Estimated by a model fitted to DFT

| compound | functional | remark | result |
|---|---|---|---|
| InTe (111) on top of Ba3SnO (111) | ML-predicted r2SCAN+rVV10 | - | work of separation (WoS) 1.59 J/m² |
| YB12 (111) on top of TlI (010) | ML-predicted r2SCAN+rVV10 | this method failed a lab check: work of separation | work of separation (WoS) 0.5 J/m² |
| AgGaS2 (101) on top of Sb2S3 (100) | ML-predicted r2SCAN+rVV10 | - | work of separation (WoS) 0.27 J/m² |
| CoPt (001) on top of Sr2Ge (001) | ML-predicted r2SCAN+rVV10 | this method failed a lab check: work of separation | work of separation (WoS) 2.53 J/m² |
| Pd (100) on top of CaZrO3 (010) | ML-predicted r2SCAN+rVV10 | this method failed a lab check: work of separation | work of separation (WoS) 1.63 J/m² |
| ScRh3 (110) on top of BaAu2O4 (112) | ML-predicted r2SCAN+rVV10 | this method failed a lab check: work of separation | work of separation (WoS) 4.19 J/m² |
| I-42d CdSnAs2(100) on Pm-3m CsAu(100) | ML-predicted r2SCAN+rVV10 | - | work of separation (WoS) 1.01 J/m² |
| BaWO4 (001) on top of LiCl (100) | ML-predicted r2SCAN+rVV10 | - | work of separation (WoS) 0.4 J/m² |
| interface between Sr (001) and LiF (110) | ML-predicted r2SCAN+rVV10 | this method failed a lab check: a work of adhesion's change between two substrates | interfacial cleavage energy 0.48 J/m² |
| Pt2B (0001) on top of BiO2 (100) | ML-predicted r2SCAN+rVV10 | this method failed a lab check: work of separation | work of separation (WoS) 0.92 J/m² |
| Pm-3m YPt3(110) on Pnma CuSbS2(001) | ML-predicted r2SCAN+rVV10 | this method failed a lab check: work of separation | work of separation (WoS) 2.2 J/m² |
| TiRu (111) on top of SiTe2 (01-11) | ML-predicted r2SCAN+rVV10 | - | work of separation (WoS) 3.68 J/m² |
| P63/mcm Zr5Si3(10-11) on Fm-3m Pt(111) | ML-predicted r2SCAN+rVV10 | - | work of separation (WoS) 4.99 J/m² |
| interface between Al3Sc (111) and MgB2 (10−11) | ML-predicted r2SCAN+rVV10 | this method has passed no lab check, and failed one on pairs that react | interfacial cleavage energy 2.5 J/m² |
| hexagonal MoTe2 (0001) on top of Na2S (111) | ML-predicted r2SCAN+rVV10 | - | work of separation (WoS) 0.26 J/m² |
| interface between Cu (111) and Si-terminated RuSi (111) | ML-predicted r2SCAN+rVV10 | this method has passed no lab check, and failed one on pairs that react | interfacial cleavage energy 3.16 J/m² |
| ScS (100) on top of Cu2SnTe3 (010) | ML-predicted r2SCAN+rVV10 | - | work of separation (WoS) 0.61 J/m² |
| Pm-3m TmMg(110) on Cmcm NiB(111) | ML-predicted r2SCAN+rVV10 | - | work of separation (WoS) 3.43 J/m² |
| Ni2Si (100) on top of PdCoO2 (0001) | ML-predicted r2SCAN+rVV10 | - | work of separation (WoS) 4.81 J/m² |
| MoP (10-11) on top of TiB (101) | ML-predicted r2SCAN+rVV10 | - | work of separation (WoS) 4.16 J/m² |
| interface between Na (110) and MgCO3 (10−14) | ML-predicted r2SCAN+rVV10 | this method failed a lab check: a work of adhesion's change between two substrates | interfacial cleavage energy 0.52 J/m² |
| TaIr3 (111) on top of YB12 (111) | ML-predicted r2SCAN+rVV10 | - | work of separation (WoS) 6.2 J/m² |
| ZrRu (111) on top of BiTi8O7 (010) | ML-predicted r2SCAN+rVV10 | - | work of separation (WoS) 2.99 J/m² |
| V3B4 (001) on top of HgI2 (001) | ML-predicted r2SCAN+rVV10 | this method failed a lab check: work of separation | work of separation (WoS) 1.54 J/m² |
| SrMg (110) on top of Co2Si (101) | ML-predicted r2SCAN+rVV10 | - | work of separation (WoS) 2.6 J/m² |
| Ti5Al2C3 (0001) on top of cubic GeTe (100) | ML-predicted r2SCAN+rVV10 | this method failed a lab check: work of separation | work of separation (WoS) 3.22 J/m² |
| I41md NbP(101) on Fm-3m SrF2(110) | ML-predicted r2SCAN+rVV10 | this method failed a lab check: work of separation | work of separation (WoS) 0.56 J/m² |
| hexagonal NbN (10-10) on top of Rb2PtS2 (011) | ML-predicted r2SCAN+rVV10 | this method failed a lab check: work of separation | work of separation (WoS) 0.55 J/m² |
| Pd2B (110) on top of cubic GeTe (111) | ML-predicted r2SCAN+rVV10 | this method failed a lab check: work of separation | work of separation (WoS) 1.5 J/m² |
| P63/m Nb3Se4(10-10) on Fm-3m Cs2PtCl6(110) | ML-predicted r2SCAN+rVV10 | this method failed a lab check: work of separation | work of separation (WoS) 0.98 J/m² |
| PbBrF (001) on top of InSb (100) | ML-predicted r2SCAN+rVV10 | - | work of separation (WoS) 0.22 J/m² |
| AgInO2 (01-12) on top of Ag2O (110) | ML-predicted r2SCAN+rVV10 | - | work of separation (WoS) 1.38 J/m² |